Estimates from a network trained on simulations for known or invented materials (not calculations).

O7 Si2 Sn1 Zr1 in C2 / ML-r²SCAN (remark: without LO-TO splitting) / highest phonon wavenumber at q = 0 (without LO–TO splitting): 1025 cm⁻¹
lanthanum arsenate (LaAsO$_4$) in I4$_1$/acd / ML-r2SCAN+rVV10 (remark: without LO-TO splitting) / highest phonon wavenumber at q = 0 (without LO–TO splitting): 873 cm⁻¹
Zn2TeS in I-42d / ML-r²SCAN (remark: without LO-TO splitting) / highest phonon wavenumber at q = 0 (without LO–TO splitting): 297 cm⁻¹
zinc diiodide (ZnI$_2$) in I$\bar{4}$2d / ML-r²SCAN (remark: without LO-TO splitting) / highest phonon wavenumber at q = 0 (without LO–TO splitting): 188 cm⁻¹
K1 S2 Sc1 in R3c / ML-r²SCAN (remark: without LO-TO splitting) / highest phonon wavenumber at q = 0 (without LO–TO splitting): 334 cm⁻¹
Ir1 La6 Ru2 in Immm / ML-r²SCAN (remark: without LO-TO splitting) / highest phonon wavenumber at q = 0 (without LO–TO splitting): 152 cm⁻¹
O16 P4 Sr1 W2 in P2$_1$/c / ML-r2SCAN+U (remark: without LO-TO splitting) / highest phonon wavenumber at q = 0 (without LO–TO splitting): 1267 cm⁻¹
Ba1 Mo1 Re1 S6 in P3 / ML-r²SCAN (remark: without LO-TO splitting) / highest phonon wavenumber at q = 0 (without LO–TO splitting): 469 cm⁻¹
BaMgF4 in Cmc21 / ML-r²SCAN (remark: without LO-TO splitting) / highest phonon wavenumber at q = 0 (without LO–TO splitting): 522 cm⁻¹
La1 O6 Ta3 in P6$_3$/mcm / ML-r²SCAN (remark: without LO-TO splitting) / highest phonon wavenumber at q = 0 (without LO–TO splitting): 690 cm⁻¹
SrY4Si3O13 in P63 / ML-r²SCAN (remark: without LO-TO splitting) / highest phonon wavenumber at q = 0 (without LO–TO splitting): 1034 cm⁻¹
B3 Pd1 in P$\bar{3}$ / ML-r²SCAN (remark: without LO-TO splitting) / highest phonon wavenumber at q = 0 (without LO–TO splitting): 1027 cm⁻¹